Estimated by a model fitted to DFT

## hexagonal Pd2Si(0001)/GaSe(0001) (P6_3/mmc) interface
ML-predicted r2SCAN+rVV10 results
remark: this method failed a lab check: work of separation
separation work: 0.86 J m⁻²

## Sc(0001) on Re-ended ReB2(0001) (rhenium diboride structure)
ML-predicted r2SCAN+rVV10 results
remark: this method has passed no lab check, and failed one on pairs that react
ideal work of separation (W_sep): 4.47 J m⁻²

## rhombohedral NdAlO3(11-20)/orthorhombic GdGaO3(100) interface
ML-predicted r2SCAN+rVV10 results
separation work: 2.9 J m⁻²

## Pnma NiSi(001) on Ibam Ba2ZnAs2(010)
ML-predicted r2SCAN+rVV10 results
remark: this method failed a lab check: work of separation
separation work: 1.27 J m⁻²

## tetragonal WSi2(001)/cubic CaF2(111) interface
ML-predicted r2SCAN+rVV10 results
remark: this method failed a lab check: work of separation
separation work: 0.53 J m⁻²

## Nb(110)/LiGaO2(100) (β-NaFeO2 type) stack
ML-predicted r2SCAN+rVV10 results
remark: this method failed a lab check: a work of adhesion's change between two substrates
ideal work of separation (W_sep): 2.43 J m⁻²

## cubic LuRh2(100)/tetragonal CaO2(001) interface
ML-predicted r2SCAN+rVV10 results
remark: this method failed a lab check: work of separation
separation work: 3.85 J m⁻²

## P43212 Y2Ge2O7(100) on P63mc CuI(10-10)
ML-predicted r2SCAN+rVV10 results
separation work: 0.63 J m⁻²

## cubic ErSb(100)/cubic BaSnO3(100) interface
ML-predicted r2SCAN+rVV10 results
remark: this method failed a lab check: work of separation
separation work: 2.24 J m⁻²

## Ag(001)/MoC(10−11) (tungsten carbide type) stack
ML-predicted r2SCAN+rVV10 results
remark: this method has passed no lab check, and failed one on pairs that react
ideal work of separation (W_sep): 2.35 J m⁻²

## trigonal Ge3N4(10-10)/monoclinic Ca3WO6(10-1) interface
ML-predicted r2SCAN+rVV10 results
separation work: 2.42 J m⁻²

## hexagonal ZrTe(11-20)/cubic V(110) interface
ML-predicted r2SCAN+rVV10 results
separation work: 2.83 J m⁻²

## hexagonal MoSe2(0001)/orthorhombic BaCu2Se2(001) interface
ML-predicted r2SCAN+rVV10 results
separation work: 0.38 J m⁻²

## tetragonal Gd2BiO2(101)/tetragonal NbRu(101) interface
ML-predicted r2SCAN+rVV10 results
separation work: 2.35 J m⁻²

## tetragonal Mo2N(100)/cubic Ag(111) interface
ML-predicted r2SCAN+rVV10 results
separation work: 2.23 J m⁻²

## orthorhombic ZrGe2(001)/orthorhombic RuB2(100) interface
ML-predicted r2SCAN+rVV10 results
separation work: 2.61 J m⁻²